Estimates, from a fitted model

For each compound: ML-estimated bandgap [electronvolts]; ML-estimated thermal conductivity λ [W/(m K)]; ML-estimated coefficient of linear thermal expansion [10⁻⁶/K]
ordered SrCaLa2O5 | 5.1 1.5 13
EuBi0.96Lu0.04W2O9 | 3.7 2.2 7.4
RuTe0.1S1.8 | 1.3 12 7.6
Cs3ZnB5O10 | 5.1 1.6 20
Ca0.25Sr0.75F2 | 10.7 3.6 20
SrTiMo2O9 | 2.8 1.8 9
P0.9As0.1 | 0.39 9 10
Cs3SiTe3 | 2.4 0.53 30
Cr6GeTe10 | 0.30 1.5 12
Cd0.92Hg0.08S | 2.1 4.3 3.4
Cs0.2Rb0.8Cd4Ga5S12 | 3.0 1.4 9
HgGdCsTe3 | 1.8 0.53 21
Cd3.96Mn0.04As2Br3 | 1.9 0.9 19
La2C3N6 | 4.0 4.5 12
AlGd4SbS9 | 2.3 0.76 12
CdFeCsO3 (space group No. 63) | 2.4 2.1 12
CsTa3Se1.9S0.1O12 | 3.9 1.9 10
SbB0.5Ir0.5S | 1.1 5.4 7.8
K1.9Cs0.1Se | 2.0 2.0 31
BiSbLaO4Cl | 2.2 1.4 14
CsAlTe2 (space group I-42d) | 2.9 1.2 26
Nb2Cs3AsS11 | 2.0 0.77 28
CdSb2Se4 (space group No. 12) | 1.1 0.76 16
Al0.94Ga0.06N | 5.8 38 4.1
KZn(DyO2)3 | 4.7 1.9 11
CaRbBr3 | 6.5 0.8 34
Ge2Sc2Se5 | 1.1 1.6 13
AgH3Se2O6 | 4.0 0.9 25
Na5AgGe2Se7 | 2.3 0.52 22
K2Na6Mg3Sn2S11 | 2.9 1.1 21
Sr2As2WO10 | 3.9 2.0 11
KLa0.96Rh0.04TiSe4 | 1.3 0.72 21